Surrogate-model predictions

{"compound": "NiGe(011) (MnP type) covered by La(111)", "method": "ML-r2SCAN+rVV10", "remark": "this method has passed no lab check, and failed one on pairs that react", "work of separation [J/m²]": 3}
{"compound": "Pm-3m TaIr3(110) on top of I41/amd YSi2(001)", "method": "ML-r2SCAN+rVV10", "work of separation [J/m²]": 5.4}
{"compound": "I4/mcm Co2B(110) on top of P-6m2 WC(10-10)", "method": "ML-r2SCAN+rVV10", "work of separation [J/m²]": 5.3}
{"compound": "Pnma BaCu2S2(100) on top of R-3m KHoS2(0001)", "method": "ML-r2SCAN+rVV10", "work of separation [J/m²]": 0.6}
{"compound": "P2/c InNbO4(110) on top of P3221 SiO2(10-10)", "method": "ML-r2SCAN+rVV10", "work of separation [J/m²]": 1.8}
{"compound": "PdCoO2(01−11) (delafossite type) covered by Cu3Au(111)", "method": "ML-r2SCAN+rVV10", "remark": "this method has passed no lab check, and failed one on pairs that react", "work of separation [J/m²]": 2}
{"compound": "TiAl(101) on ThO2(110) (fluorite structure)", "method": "ML-r2SCAN+rVV10", "remark": "this method failed a lab check: a work of adhesion's change between two substrates", "work of separation [J/m²]": 1.3}
{"compound": "Pa-3 RuSe2(100) on P-3m1 TiS2(0001)", "method": "ML-r2SCAN+rVV10", "work of separation [J/m²]": 0.4}